Machine-learning estimates, not calculations

The Fe-Sn pair (Fe(i)–Sn(Ge)) in zinc-blende SiGe (an ordered alloy) was studied in ML-estimated HSE (remark: shallow levels aren't counted), where its ε(+/0) − E_v equals 0.53 eV.
Within ML-predicted HSE, Ga on C's site next to interstitial O in C [Fd-3m] is found to have a binding energy (positive = bound) for Ga(C)⁻ + O(i)⁰ -> (Ga(C)–O(i))⁻ of 0.47 eV.